- Ca4SnBi4 (Fd-3m): ML-r²SCAN plasma frequency 1.31 eV
- Tm2Mo3Sn4 (P21/c): ML-r²SCAN plasma frequency 1.45 eV
- YAu2P (Cm): ML-r²SCAN plasma frequency 2.45 eV
- Ca3Ag2VAl6 (#166): ML-r²SCAN plasma frequency 3.04 eV
- Ba2Pd6MgGa (#12): ML-r²SCAN plasma frequency 3.03 eV
- Co5ZnAl2 (I4/mmm): ML-r²SCAN plasma frequency 5.04 eV
- ZrWCo (#74): ML-r²SCAN plasma frequency 3.53 eV
- Ti2FeNi2AgAl2 (#115): ML-r²SCAN plasma frequency 3.24 eV
- Rh3Cu2Si (#65): ML-r²SCAN plasma frequency 4.94 eV
- Hf2Se3 (#163): ML-r²SCAN plasma frequency 3.07 eV
- TaIr2B2 (Cc): ML-r²SCAN plasma frequency 3.19 eV
- Ca2AuSn2 (C2/m): ML-r²SCAN plasma frequency 3.17 eV
- Bi2TeSe5 (I4/mmm): ML-r²SCAN plasma frequency 3.36 eV
- Ag4FSb (#6): ML-r²SCAN plasma frequency 3.85 eV
- Y3SiSnAu4 (#47): ML-r²SCAN plasma frequency 3.62 eV
- Ta2ZnB (P-31m): ML-r²SCAN plasma frequency 3.98 eV
- Zr8C3N2 (R-3m): ML-r²SCAN plasma frequency 2.69 eV
- Ho8Au2Ir (#12): ML-r²SCAN plasma frequency 2.06 eV
- ErMnAl (Imma): ML-r²SCAN plasma frequency 3.16 eV
- Hf21CoRu9 (#131): ML-r²SCAN plasma frequency 2.12 eV
- LaCu6Ga4 (P-6m2): ML-r²SCAN plasma frequency 5.14 eV
- CaZn2Si2 (P4/nmm): ML-r²SCAN plasma frequency 5.09 eV
- ordered Mg0.2Zn0.8Zr (#123): ML-r²SCAN plasma frequency 1.92 eV
- SrZrZn2 (#123): ML-r²SCAN plasma frequency 3.53 eV